Output of a DFT surrogate (not calculations):

amorphous SiO2/HfO2 with an oxide layer of 75% Ga and 25% Li | ML-DFT-r2SCAN (remark: a learned potential made the glass; this method failed a lab check; the HfO2 is largely crystalline) | V<sub>t</sub> shift: -0.30 V
amorphous SiO<sub>2</sub>/HfO<sub>2</sub> with a mixed-oxide dipole layer (75% Ac, 25% Po) | ML-DFT-r2SCAN (remark: a learned potential made the glass; this method failed a lab check; the HfO2 is largely crystalline) | V<sub>t</sub> shift: -0.88 V